Rough figures, taken from calculations and perturbed at random.

Approximate r²SCAN (VASP, relaxed) puts the segregation energy from the bulk for the P-doped a-Ti0.50Si0.50/Si contact (sample 1, dopant on Si site 9 in the film, coordination 6 Ti + 3 Si) at -0.90 eV.
The approximate HSE06 + spin-orbit coupling prediction for the segregation energy from the bulk of Al_Ge at the a-Ti0.33(Si,Ge)0.67/Si0.5Ge0.5 interface (layer 3, site 4, neighbors: 1 Ti + 1 Ge + 3 Si, sample 4) is about -0.9 eV.
We report the approximate HSE06 + spin-orbit coupling segregation energy from the bulk for In_Ge at the a-Ti0.62(Si,Ge)0.38/Si0.5Ge0.5 interface (layer 1, site 3, neighbors: 3 Ti + 1 Ge + 2 Si, sample 3) as -0.5 eV.
As for the B-doped a-Ti0.33Si0.67/Si contact (sample 4, dopant on Si site 11 in the film, coordination 5 Ti + 3 Si), the segregation energy from the bulk with approximate r²SCAN (VASP, relaxed, force limit: 0.01) comes out at about -0.54 eV.
Property: segregation energy from the bulk; system: an amorphous Ti0.50(Si,Ge)0.50 contact on Si0.5Ge0.5 (sample 16) with B next to 3 Ti, 4 Ge and 1 Si atoms at void site 3 of the film; approximate HSE06 + spin-orbit coupling value: about -0.07 eV.
Checked the approximate r²SCAN (Ansatz, on VASP's structure, spin orbit: False) segregation energy from the bulk for the Sn_Si defect coordinated to 3 Ge and 1 Si at site 1 in plane 5 of Si0.5Ge0.5/a-Ti0.50(Si,Ge)0.50 junction sample 13 and got about 0.1 eV.
For the arsenic impurity occupying germanium site 3 in plane 4, surrounded by 1 Ge and 3 Si, at an amorphous Ti0.50(Si,Ge)0.50 contact on Si0.5Ge0.5 (sample 6), approximate HSE06 (VASP, unrelaxed) gives the segregation energy from the bulk as -0.6 eV.
Note that the approximate r²SCAN (Ansatz, unrelaxed, k points: 2) segregation energy from the bulk for C in a void of the film (site 3, with 1 Ti and 3 Si as neighbours) at a contact of amorphous Ti0.50Si0.50 on Si, sample 1 is about -0.1 eV.
If approximate r²SCAN (VASP, relaxed, force limit: 0.01) is used for the Sn-for-Ge substitution at plane 2, site 5 (3 Ge + 1 Si coordination) in wide sample 9 of the a-Ti0.50(Si,Ge)0.50-on-Si0.5Ge0.5 contact, the resulting segregation energy from the bulk is -0.25 eV.
With exchange and correlation described by approximate r²SCAN (VASP, relaxed), the segregation energy from the bulk for sample 23 of silicon contacted by amorphous Ti0.50Si0.50 with the Si atom at site 4 of plane 2 (adjacent to 2 Ti and 3 Si) replaced by Sb is about -1.34 eV.
Property: segregation energy from the bulk; system: Se for Si in plane 2 (site 1, with 1 Ti and 4 Si as neighbours) at a contact of amorphous Ti0.50Si0.50 on Si, wide sample 1; approximate r²SCAN (VASP, relaxed) value: -1.10 eV.
For the segregation energy from the bulk for the carbon interstitial at site 2 (1 Ti and 2 Si neighbours) in an amorphous Ti0.33Si0.67 contact layer on silicon (sample 2), the approximate r²SCAN (VASP, relaxed) value is about -1.32 eV.
Method: approximate HSE06 + spin-orbit coupling; property: segregation energy from the bulk; structure: sample 4 of the contact of amorphous Ti0.33Si0.67 on silicon with Si replaced by In at plane 2, site 2 (4 Si neighbours); value: -1.2 eV.
Here the segregation energy from the bulk for sample 4 of the contact of amorphous Ti0.50Si0.50 on silicon with Si replaced by In at plane 2, site 1 (4 Si neighbours) is given by approximate r²SCAN (VASP, relaxed, spin orbit: False) as about -0.87 eV.
